Machine-learning estimates, not calculations

1. P-3m1 SnS2(0001) on Fm-3m PbTe(110): estimated r²SCAN+rVV10 work of interfacial separation 0.4 J/m^2
2. NbAu₂ (11-20) (P6/mmm)/CoB (210) (Pnma): estimated r²SCAN+rVV10 work of interfacial separation 3.7 J/m^2
3. RuIn₃ (001) (P4₂/mnm)/B (01-12) (R-3m): estimated r²SCAN+rVV10 work of interfacial separation 2.8 J/m^2
4. Ta₃Al₂C (100) (P4₁32)/Hf₃Si₂ (100) (P4/mbm): estimated r²SCAN+rVV10 work of interfacial separation 5.1 J/m^2
5. InGaAs₂ (100) (P-4m2) [zincblende (110)]/CaSnO₃ (001) (Pnma): estimated r²SCAN+rVV10 work of interfacial separation 1.2 J/m^2
6. RbTbSe₂ (0001) (R-3m)/KCl (100) (Fm-3m): estimated r²SCAN+rVV10 work of interfacial separation 0.2 J/m^2
7. TiRu (111) (Pm-3m)/BiO₂ (100) (C2/c): estimated r²SCAN+rVV10 (remark: this method failed a lab check: work of separation) work of interfacial separation 4.6 J/m^2
8. CuAu (101)/Ti-terminated Ti₅Si₃ (10−11) (Mn5Si3 structure): estimated r²SCAN+rVV10 (remark: this method has passed no lab check, and failed one on pairs that react) work of separation (WoS) 3.3 J/m^2